Estimated by a model fitted to DFT

We ran estimated r2SCAN+rVV10 on a film of CuAu-I-type MnPt(110) on face-centered cubic Pt(111) and found that its ideal work of separation (W_sep) is 4.29 J/m^2.
When a film of CrSi2-type TaGe2(10-10) on orthorhombic LaLuO3(100) is calculated with estimated r2SCAN+rVV10 (remark: this method failed a lab check: work of separation), the ideal work of separation (W_sep) is 1.8 J/m^2.
When a film of cubic TiC(100) on monoclinic Cu2SiSe3(010) is calculated with estimated r2SCAN+rVV10 (remark: this method failed a lab check: work of separation), the ideal work of separation (W_sep) is 1.1 J/m^2.
When Cmcm Nb2B3(010) on Pmn21 Cu2ZnSiS4(110) is calculated with estimated r2SCAN+rVV10 (remark: this method failed a lab check: work of separation), the ideal work of separation (W_sep) is 2.02 J/m^2.
When Y(0001) bonded to SiO2(0001) (quartz structure) is calculated with estimated r2SCAN+rVV10 (remark: this method failed a lab check: a work of adhesion's change between two substrates), the separation work is 0.37 J/m^2.
We ran estimated r2SCAN+rVV10 on a film of CsCl-type ErMg(110) on tetragonal TaO2(110) and found that its ideal work of separation (W_sep) is 2.83 J/m^2.
We ran estimated r2SCAN+rVV10 on Cmcm ZrSi2(001) on Pm-3m FeRh(110) and found that its ideal work of separation (W_sep) is 3.33 J/m^2.
We ran estimated r2SCAN+rVV10 on a film of cubic LaZn(110) on tetragonal CuAu(101) and found that its ideal work of separation (W_sep) is 2.52 J/m^2.
When a film of monoclinic NbAs2(001) on orthorhombic Zr2Se(100) is calculated with estimated r2SCAN+rVV10, the ideal work of separation (W_sep) is 2.04 J/m^2.
We ran estimated r2SCAN+rVV10 on a film of monoclinic Co2Al9(011) on hexagonal MgB2(10-10) and found that its ideal work of separation (W_sep) is 3.62 J/m^2.
We ran estimated r2SCAN+rVV10 on a film of NaCl-type LiH(100) on cubic KMgF3(110) and found that its ideal work of separation (W_sep) is 0.45 J/m^2.
When Ag(001) on MoN(0001) (δ-MoN structure) is calculated with estimated r2SCAN+rVV10 (remark: this method has passed no lab check, and failed one on pairs that react), the separation work is 1.87 J/m^2.